Neural-network predictions for materials that may not exist (not simulated directly)

compound	symmetry	theory	remark	result
Rh(001) on MgO(001) (rock salt structure)	-	ML-r²SCAN+rVV10 with HSE06 band edges	-	n-SBH 3.75 eV
AgZnP	P4/nmm	ML-HSE06	-	high-frequency dielectric constant 12.7
HfZrI8	P1	ML-r2SCAN	-	incompressibility 8.0 GPa
amorphous In0.6Sn0.4O1.24N0.31 on GaN	-	ML-r²SCAN with hybrid band edges	a learned potential made the glass; this method failed a lab check	conduction band discontinuity (insulator minus the semiconductor) -1.35 eV
SnTiO₄	Pban	ML-HSE06	-	estimated electronic band gap 3.88 eV
indium in titanium at 600 K	-	ML-r2SCAN	-	ΔG_seg (bulk → GB) -0.23 eV
CdPtSn₂O₆	Cmmm	ML-HSE06	-	estimated electronic band gap 0.40 eV
Li₂Ag₅F₁₂	P1̄	ML-r2SCAN	-	formation energy from the elements -1.71 eV/atom